Surrogate-model predictions

At the ML-estimated r2SCAN+rVV10 level, Pm-3m TiRe(110) on Pa-3 PdAs2(110) shows an interfacial work of separation of 3.57 J m⁻².

According to ML-estimated r2SCAN+rVV10, face-centered cubic Au(110) grown on monoclinic YNbO₄(010) (remark: this method failed a lab check: work of separation) has an interfacial work of separation of 0.57 J m⁻².

At the ML-estimated r2SCAN+rVV10 level, Os(0001) on a Pd₂Si(101̄1) (Fe2P type) substrate (remark: this method has passed no lab check, and failed one on pairs that react) shows an interfacial work of separation of 3.6 J m⁻².

According to ML-estimated r2SCAN+rVV10, cubic MgTe₂(110) grown on orthorhombic P₂O₅(100) has an interfacial work of separation of 0.57 J m⁻².